Machine-learning estimates, not calculations

- monoclinic HfO2 (P21/c, no. 14), K–N complex (K_{i}–N_{O}): ML-predicted DFT-HSE06 (remark: shallow levels aren't counted) (2+/0) CTL below the CBM 4.18 eV